# A fitted model's guesses for real and hypothetical materials (not simulated directly)

[ML-r²SCAN with spin–orbit coupling] Ho3ONSe2 (C2/m, #12): valence spin splitting = 0.00 meV
[ML-r²SCAN] CaLa4Ag5 (P-1, #2): states at the Fermi level = 0.80 per eV per atom